A fitted model's guesses (not first-principles results).

With an ML model of the study of adsorption in HSE06 (starting from r2SCAN+rVV10's structures), we obtain for the C16H14IN5(0 1 2) surface [P21, monoclinic] an O adsorption energy (HSE06) of 2.12 eV.